Surrogate-model predictions

cubic GeTe(111) on orthorhombic Ag3PS4(010) by ML-estimated r2SCAN+rVV10 -> W_sep 0.4 J/m2
Fm-3m Al(100) on Pmmn Cu3Al(001) by ML-estimated r2SCAN+rVV10 -> W_sep 2.7 J/m2
I4/mmm La2BiO2(101) on Fm-3m Pb(100) by ML-estimated r2SCAN+rVV10 -> W_sep 0.9 J/m2
cubic Mo3Al2C(110) on rhombohedral Bi(01-12) by ML-estimated r2SCAN+rVV10 -> W_sep 1.9 J/m2
cubic FeCo(110) on hexagonal Hf5Al3N(0001) by ML-estimated r2SCAN+rVV10 -> W_sep 4.1 J/m2
Cu(001)/LiYF4(112) stack by ML-estimated r2SCAN+rVV10 (remark: this method failed a lab check: a work of adhesion's change between two substrates) -> W_sep 0.5 J/m2
cubic ZnSe2(100) on cubic RuTe2(100) by ML-estimated r2SCAN+rVV10 -> W_sep 1 J/m2
orthorhombic PtSi(101) on orthorhombic BiCuS2(001) by ML-estimated r2SCAN+rVV10 (remark: this method failed a lab check: work of separation) -> W_sep 1.1 J/m2
cubic SrPd2(100) on tetragonal Cu2CdSiTe4(001) by ML-estimated r2SCAN+rVV10 (remark: this method failed a lab check: work of separation) -> W_sep 1.4 J/m2
orthorhombic V3B4(001) on orthorhombic Sr2Nb2O7(010) by ML-estimated r2SCAN+rVV10 (remark: this method failed a lab check: work of separation) -> W_sep 2.1 J/m2
C2/m TaAs2(20-1) on Fm-3m Li2Te(110) by ML-estimated r2SCAN+rVV10 (remark: this method failed a lab check: work of separation) -> W_sep 0.6 J/m2
cubic NaBr(110) on cubic InSb(110) by ML-estimated r2SCAN+rVV10 -> W_sep 0.2 J/m2
V(110)/NaCl(110) stack by ML-estimated r2SCAN+rVV10 (remark: this method failed a lab check: a work of adhesion's change between two substrates) -> W_sep 0.8 J/m2
Pm-3m BaNbO3(100) on Fm-3m SrSe(100) by ML-estimated r2SCAN+rVV10 (remark: this method failed a lab check: work of separation) -> W_sep 0.8 J/m2
hexagonal Pt2Ge(10-10) on orthorhombic BaPd(010) by ML-estimated r2SCAN+rVV10 -> W_sep 1.9 J/m2
hexagonal Nb3Se4(11-20) on trigonal HfTe2(0001) by ML-estimated r2SCAN+rVV10 -> W_sep 0.3 J/m2
cubic Pt(111) on orthorhombic K2S3(100) by ML-estimated r2SCAN+rVV10 (remark: this method failed a lab check: work of separation) -> W_sep 1.5 J/m2
R-3m LiPb(10-11) on I-42d SiO2(110) by ML-estimated r2SCAN+rVV10 (remark: this method failed a lab check: work of separation) -> W_sep 2.2 J/m2
tetragonal NbGa3(001) on cubic Al(100) by ML-estimated r2SCAN+rVV10 -> W_sep 2.8 J/m2
monoclinic ZrTe3(001) on orthorhombic V2B3(111) by ML-estimated r2SCAN+rVV10 -> W_sep 1 J/m2
Fm-3m HfC(100) on Fddd TiSi2(001) by ML-estimated r2SCAN+rVV10 -> W_sep 2.4 J/m2
P63/mmc Ti2GaC(0001) on P-421m BaSe3(100) by ML-estimated r2SCAN+rVV10 (remark: this method failed a lab check: work of separation) -> W_sep 4.1 J/m2
cubic Ta(100) on monoclinic ZrO2(110) by ML-estimated r2SCAN+rVV10 (remark: this method failed a lab check: work of separation) -> W_sep 2.2 J/m2
tetragonal Mn2Au(110) on cubic Pb(100) by ML-estimated r2SCAN+rVV10 -> W_sep 1.5 J/m2
cubic Pt(100) on cubic SmRh(100) by ML-estimated r2SCAN+rVV10 -> W_sep 4.6 J/m2
tetragonal CuAl2(101) on cubic Fe(110) by ML-estimated r2SCAN+rVV10 -> W_sep 3.7 J/m2
cubic YMg(110) on hexagonal LaCu2(10-11) by ML-estimated r2SCAN+rVV10 -> W_sep 2.1 J/m2
cubic ErSb(100) on cubic Fe3O4(100) by ML-estimated r2SCAN+rVV10 -> W_sep 2 J/m2
tetragonal TiAl(101) on cubic Ca(100) by ML-estimated r2SCAN+rVV10 -> W_sep 1.8 J/m2
V(110)/WO3(−101) stack by ML-estimated r2SCAN+rVV10 (remark: this method failed a lab check: a work of adhesion's change between two substrates) -> W_sep 2.2 J/m2
Pnma LaGaO3(100) on Pnma SrTa2O6(001) by ML-estimated r2SCAN+rVV10 -> W_sep 1.7 J/m2
hexagonal Sr(0001) on monoclinic MoO2(010) by ML-estimated r2SCAN+rVV10 -> W_sep 2.4 J/m2